Estimates, from a fitted model

# ML-estimated band gap [eV]; ML-estimated Debye temperature Θ_D [K]; ML-estimated highest phonon frequency [meV]
PbSn6Te10 is 0.26, 150, 19.3
Ag5PSe4Cl2 is 2.2, 141, 54.5
Te4PbO3 is 1.3, 181, 57.3
Ti0.07Al0.93O is 3.4, 711, 95.2
P4O5 is 5.6, 315, 145
Si0.75Pb0.25O2 (#92) is 3.7, 383, 146
Al3.8Ca3Fe0.2O9 is 4.8, 529, 110
Na1.8Rb0.2ZnGe2Se6 is 2.3, 184, 40.1
Fe0.86Co0.14Se is 0.75, 216, 35.4
KBeP is 2.0, 440, 82.3
La2MnIrO6 is 0.54, 342, 78.4
CuRhBr3.4F0.6 is 1.5, 156, 46.1
Na2ZnSnS4 is 2.6, 226, 47.2
CsSn0.08Ge0.92Br3 is 2.4, 141, 25.1
Tl4Ge5As8Se24 is 1.5, 165, 38.6
Cu0.3Cd0.7O is 1.6, 326, 63.0